All values below are estimates from a machine-learned model of what the named method would give, not calculations or measurements. Some random noise has been added.

With the ML-predicted DFT (r2SCAN) functional, the relaxed separation work for Cu(001)/MoB(112) with 7.8 atoms/nm² of fluorine between film and substrate (remark: not checked against measurements) works out to 1.2 J/m^2.
For the Ag(111)/LaAlO₃(101̄4) stack with an amount of hydrogen equivalent to 0.73 ML between the layers (remark: not checked against measurements), we find the ML-predicted DFT (r2SCAN) relaxed separation energy per unit area to be 0.3 J/m^2.
The film-substrate work of separation (including relaxation, with the impurity remaining on the surface where it is more stable) for the Mo(110)/Co-terminated CoSi(111) interface after the addition of 11.1 atoms/nm² of chromium (remark: this method has passed no lab check, and failed one on pairs that react), according to ML-predicted r2SCAN+rVV10, is about 5.03 J/m^2.
Going by ML-predicted DFT (r2SCAN), the separation energy per unit area (after relaxation, impurity kept on the side that minimizes the energy) for the TiN(001)/Si-terminated V₃Si(111) stack with 1/2 ML of chlorine between the layers (remark: not checked against measurements) should be 0.4 J/m^2.
The ML-predicted r2SCAN+rVV10 result for the interfacial work of separation (both surfaces relaxed, impurity retained by the one that binds it more strongly) of Nb(110) on MgF₂(101) with 1 ML of sulfur where the two meet (remark: this method failed a lab check: a work of adhesion's change between two substrates) is 0.32 J/m^2.
In this work, the relaxed work of separation for the Pd(111)-on-MoB₂(101̄4) interface carrying 8.6 atoms of oxygen per square nanometre (remark: this method has passed no lab check, and failed one on pairs that react) at the ML-predicted r2SCAN+rVV10 level is 1.4 J/m^2.
The predicted relaxed adhesion energy (work per area to split the interface, minimized over which surface keeps the impurity) for the Ce(111)/MoB(110) stack with 9.4e14 zirconium atoms per square centimetre between the layers (remark: not checked against measurements), using ML-predicted DFT (r2SCAN), is 2.36 J/m^2.
The ML-predicted r2SCAN+rVV10 prediction for the work of adhesion (energy per area to part the interface into relaxed surfaces, leaving the impurity where the energy is lower) of Pt(001) bonded to corundum-type In₂O₃(0001) with hydrogen at 1/4 monolayer coverage in between (remark: this method failed a lab check: a work of adhesion's change between two substrates) is 1.5 J/m^2.
In the case of Au(111) on La₂O₃(0001) with an amount of fluorine equivalent to 0.31 ML between them (remark: not checked against measurements), the relaxed film-substrate work of separation from ML-predicted DFT (r2SCAN) is 0.5 J/m^2.
For a system consisting of Ag(001)/IrO₂(100) with 1.2e15 fluorine atoms per square centimetre between film and substrate (remark: this method has passed no lab check, and failed one on pairs that react), the ML-predicted r2SCAN+rVV10 work of adhesion (energy per area to part the interface into relaxed surfaces, leaving the impurity where the energy is lower) is 2.3 J/m^2.
The entry for the Ag(111)/Ta-terminated tungsten carbide-type TaN(101̄1) boundary decorated with sulfur at a dose of 4.4e14 cm^-2 (remark: this method has passed no lab check, and failed one on pairs that react) records the ML-predicted r2SCAN+rVV10 relaxed work of separation as 1.26 J/m^2.
For Sc₂O₃(110) covered first with 7.3 zirconium atoms per square nanometre and then with Rh(001) (remark: not checked against measurements), the relaxed work of adhesion expected from ML-predicted DFT (r2SCAN) is 2.2 J/m^2.
